These calculated values have been blurred a little, so none is exact

1. HfO2 (Pca21), vacancy-mediated Al_Hf (V_Hf partner) [-5], polar orthorhombic: approximate r2SCAN (remark: The guest and the vacancy have formal charges of one sign, so they may repel, and be kept together only by the definition) long-range migration barrier (along [0 0 1]) 2.5 eV
2. quartz-type GeO2, S_O–V_O pair in the +2 charge state: approximate HSE06 long-range migration barrier (along [0 0 1]) 3.03 eV